Machine-learning estimates, not calculations

crystal	space group	system	method	remark	position of the -1/-2 level above the VBM [eV]
monoclinic HfO2	P21/c	interstitial Cr with an extra N atom between lattice sites as its nearest neighbour	estimated HSE06	shallow levels aren't counted	3.8